Task: estimate the ML-r²SCAN result for Al in dilute solid solution in hexagonal rhenium (P63/mmc, hexagonal).
Answer: solution energy relative to the elemental solute -0.18 eV